Values estimated by a neural network for possibly hypothetical materials (not simulated directly).

Calculations on amorphous W49Si18Se23Te10 with ML-r2SCAN with HSE06's shift (remark: a learned potential made the glass; this method failed a lab check) yield a predicted optical band gap E_g from the Tauc plot of 2.0 eV. Calculations on C20H10O4 (P-1) with ML-r2SCAN meta-GGA yield a Tr(κ_L)/3 of the isotopically pure material at 300 K (BTE, r2SCAN functional) of 2.3 W/mK. Calculations on ErAs on top of AlGaN2(10-10) with ML-r2SCAN meta-GGA yield an interfacial energy per unit area (γ_int) of 1.5 J/m2. With ML-r2SCAN meta-GGA, we obtain for Na5Sn3Tl (Aea2) an effective mass (holes) of 0.4 m_e. Calculations on K4O6SeZn (P2_1/c) with ML-DD-RSH-CAM with spin-orbit coupling yield a predicted E_g of 6.1 eV. Calculations on the (011) surface of HfScTi4Pt18 (Pm) with ML-r2SCAN meta-GGA yield a surface energy of 2.1 J/m2. Calculations on Ba3Li6La3CuAs8 (P1) with ML-r2SCAN meta-GGA yield an electronic part of the relative permittivity (ε_el) of 11. Calculations on amorphous Si47Al21B17Ge15 oxide with ML-r2SCAN+rVV10 (remark: a learned potential made the glass) yield an E_form of -2.7 eV atom⁻¹. With ML-r2SCAN+rVV10, we obtain for PbTe2S3 (R-3m) a shear modulus of 14 GPa. With an ML model of the study of a defect (r2SCAN, against HSE06's band edges), we obtain for Ga vacancy in ScGaO3 (R3c) (remark: further charges may be stable) a formation energy of the defect with the Fermi level at mid-gap, under growth conditions that favour it of 2.3 eV. Calculations on C7H7ICuNO (P2_1/c) with ML-r2SCAN+rVV10 yield an electron effective mass m* of 5 m_e. With ML-r2SCAN+rVV10, we obtain for the Ga2LaMg5 (150) surface (Immm) a surface energy of 1.0 J/m2. Calculations on Br on O's site in HfGeO4 (P-1) (in the growth that favours it most) with ML-r2SCAN with HSE06 band edges (remark: further charges may be stable) yield a defect formation energy E^f for a mid-gap Fermi level of 2.4 eV. Calculations on Cu2AlSe3 (Imm2) with ML-DFT (PBEsol) yield a bulk modulus of 73 GPa. Calculations on the β-Al0.25In0.25Ga1.5O3/β-Al1.5Ga0.5O3 heterojunction on β-Ga2O3(−201) with an ML model of a dielectric-dependent hybrid+SOC (remark: this method failed a lab check) yield a band offset VBM(first layer) − VBM(second layer) of 0.5 eV. Calculations on β-KBiS2(11-20)/cubic V3Sb(110), fit 2 with ML-r2SCAN+rVV10 (remark: this method failed a lab check) yield a work of separation (WoS) of 3.4 J/m2.